Machine-learning estimates, not calculations

ML-estimated DFT-HSE06 run on α-stannous oxide in P4/nmm, tetragonal, cobalt at an interstitial site neighboring a nitrogen dopant on an oxygen site (Co_i–N_O) finished: pairing energy (positive if bound) for neutral pair from neutral constituents = 1.17 eV
surrogate DFT-HSE06 run on A-type lanthana, zinc dopant on a lanthanum site neighboring an yttrium dopant on a lanthanum site (Zn_La–Y_La) finished: pairing energy (positive if bound) for Y_La× + Zn_La′′′ ⇌ (Y_La-Zn_La)′′′ = 0.19 eV
estimated DFT-HSE06 run on bixbyite indium(III) oxide, sulfur dopant on an oxygen site neighboring a lithium dopant on an indium site (S_O–Li_In) finished: pairing energy (positive if bound) for neutral pair from neutral constituents = 3.63 eV
estimated DFT-HSE06 run on 4H-silicon carbide, selenium dopant on a carbon site neighboring a platinum dopant on a carbon site (Se_C–Pt_C) finished: pairing energy (positive if bound) for Fermi level in the middle of the gap = 0.28 eV
ML-predicted DFT-HSE06 run on α-aluminum oxide, vanadium at an interstitial site neighboring a selenium dopant on an oxygen site finished: pairing energy (positive if bound) for Se_O• + vanadium_i••• ⇌ (Se_O-vanadium_i)•••• = -0.7 eV
ML-estimated DFT-HSE06 run on InGaZnO4 in P2/m, Al on Ga's site next to Ca on In's site, an ordered alloy finished: pairing energy (positive if bound) for Al_Ga× + Ca_In• ⇌ (Al_Ga-Ca_In)• = 0.02 eV
ML-predicted DFT-HSE06 run on monoclinic hafnia in P2_1/c, monoclinic, sulfur dopant on an oxygen site neighboring a beryllium dopant on a hafnium site (S_O–Be_Hf) finished: pairing energy (positive if bound) for Be_Hf′′ + S_O•••• ⇌ (Be_Hf-S_O)•• = 5.31 eV
estimated DFT-HSE06 run on 2H-tungsten diselenide in P6_3/mmc, hexagonal, tungsten monovacancy neighboring a zinc dopant on a tungsten site (V_W–Zn_W) finished: pairing energy (positive if bound) for Fermi level in the middle of the gap = 1.02 eV
surrogate DFT-HSE06 run on argutite (germania), lithium at an interstitial site neighboring hydrogen at an interstitial site (Li_i–H_i) finished: pairing energy (positive if bound) for H_i• + Li_i• + 2 e⁻ ⇌ (H_i-Li_i)× = 0.06 eV
ML-estimated DFT-HSE06 run on zinc-blende AlAs in F-43m, C on As's site next to Si on As's site finished: pairing energy (positive if bound) for Fermi level in the middle of the gap = -0.36 eV
ML-estimated DFT-HSE06 run on β-Si3N4 in P63/m, Sn on Si's site next to Ta on Si's site finished: pairing energy (positive if bound) for Sn_Si× + Ta_Si• ⇌ (Sn_Si-Ta_Si)• = 0.02 eV
ML-estimated DFT-HSE06 run on AlN (aluminum nitride), chlorine at an interstitial site neighboring an oxygen dopant on a nitrogen site (Cl_i–O_N) finished: pairing energy (positive if bound) for O_N• + Cl_i• ⇌ (O_N-Cl_i)•• = -0.46 eV